ML-r²SCAN+rVV10 with HSE06 band edges predicts that hexagonal In2Se3(10-10) grown on SiO2(001) (I-42d) has a valence offset (film less substrate) of 3.23 eV.

ML-HSE06 + SOC gives the In0.3125Al0.6875As0.75Sb0.25–Al0.125In0.875P heterointerface (substrate: InP(001)) (remark: this method failed a lab check) an electron barrier from the first layer into the second of -0.38 eV.

ML-r2SCAN predicts that K2H5F7 (No. 14) has an electron effective mass of 0.60 m_e.

ML-r²SCAN+rVV10 predicts that InSi2Sb (No. 139) has a predicted band gap of 0.00 eV.